Estimates from a network trained on simulations

MgRhGa5 intermetallic (P4/mmm) | ML-r2SCAN | interband ε_2 at 1 eV 48.6
Hf4FeCu3 intermetallic (I4/mmm) | ML-r2SCAN | interband ε_2 at 1 eV 29.4
Sc4SnC2S (P-6m2) | ML-r2SCAN | interband ε_2 at 1 eV 10.1
Ge8MoPd3O4 (Cmmm) | ML-r2SCAN | interband ε_2 at 1 eV 20.3